Machine-learning estimates, not calculations

Within ML-r2SCAN+rVV10, tetragonal pentatantalum trisilicide (211) on top of cubic actinium dihydride (111) is found to have a work per unit area to separate the interface into two free surfaces of 2.02 J/m^2. Within ML-r2SCAN+rVV10, hexagonal LiPd(10-10) on top of D03 triiron aluminide (100) is found to have a work per unit area to separate the interface into two free surfaces of 3.44 J/m^2. hexagonal tungsten mononitride (0001) on top of tetragonal trinickel phosphide (110) was studied in ML-r2SCAN+rVV10, where its work per unit area to separate the interface into two free surfaces equals 4.34 J/m^2. Within ML-r2SCAN+rVV10, Im-3m V(110) on I4/mmm SrGa4(112) is found to have a work per unit area to separate the interface into two free surfaces of 2.88 J/m^2. Within ML-r2SCAN+rVV10, Imm2 Cu2SnTe3(010) on P41212 Ti5Si4(100) is found to have a work per unit area to separate the interface into two free surfaces of 2 J/m^2. Within ML-r2SCAN+rVV10, tetragonal tantalum phosphide (001) on top of hexagonal cadmium selenide (11-20) (remark: this method failed a lab check: work of separation) is found to have a work per unit area to separate the interface into two free surfaces of 2.38 J/m^2. R3m NiS(11-20) on P63/mmc Ti2AlN(0001) was studied in ML-r2SCAN+rVV10, where its work per unit area to separate the interface into two free surfaces equals 4.2 J/m^2. Pm-3n W(100) on I4/mcm Ta5Si3(211) was studied in ML-r2SCAN+rVV10, where its work per unit area to separate the interface into two free surfaces equals 5.3 J/m^2. rhombohedral ferric oxide (10-11) on top of rhombohedral indium monoselenide (0001) was studied in ML-r2SCAN+rVV10, where its work per unit area to separate the interface into two free surfaces equals 0.35 J/m^2. Within ML-r2SCAN+rVV10, orthorhombic Ru5Si3(100) on top of orthorhombic SrSi6N8(010) (remark: this method failed a lab check: work of separation) is found to have a work per unit area to separate the interface into two free surfaces of 2.7 J/m^2. Within ML-r2SCAN+rVV10, tetragonal scandium vanadate (101) on top of indium monoselenide (0001) [P63/mmc] is found to have a work per unit area to separate the interface into two free surfaces of 0.35 J/m^2. Fm-3m Li3Sb(111) on R-3m Sr3P2O8(0001) was studied in ML-r2SCAN+rVV10, where its work per unit area to separate the interface into two free surfaces equals 0.94 J/m^2.